Within ML-DFT-r2SCAN, the (100) YTl3 surface in Pm-3m is found to have a work function of 3.8 eV.